Compound	Symmetry	Theory	Figure of merit ρλ along the optimal transport axis [×10⁻¹⁶ Ω m²]
Pd6PH2	Pmma	ML-DFT-r2SCAN	13.8
La4AuZnO	Cmcm	ML-DFT-r2SCAN	23.4
TmCuSb2	P4/nmm	ML-DFT-r2SCAN	14.5
La3NiPt2In3	P-62m	ML-DFT-r2SCAN	11.8